ML-r²SCAN gives In<sub>3</sub>V<sub>4</sub>Sc<sub>8</sub>Ba<sub>3</sub>C<sub>6</sub> (P2<sub>1</sub>/m) an elastic stiffness constant C<sub>13</sub> of 34 GPa.

ML-r²SCAN predicts that Th<sub>2</sub>ScN<sub>3</sub>Se (R3m) has an elastic stiffness constant C<sub>13</sub> of 82 GPa.